# Estimates from a network trained on simulations for real and hypothetical materials

With ML-hybrid DFT (HSE06), we obtain for CaIn2O4 (space group Imma, no. 74) an electronic polarizability of 11 Å³ per formula unit.
Calculations on Ti2SnC (space group Pm, no. 6) with ML-DFT (r2SCAN) yield a C11 of 263 GPa.
Calculations on C12H14Ga2O6P2Co (space group P-1, no. 2) with ML-r2SCAN+rVV10 shifted to the HSE06 gap yield a predicted absorption onset relative to the band gap of 0.11 eV.
Calculations on the (100) surface plane of Sc2TeO6 (space group P2/c, no. 13) with ML-DFT (r2SCAN) yield a mean tensile surface stress (τ11 + τ22)/2 of -0.5 N/m.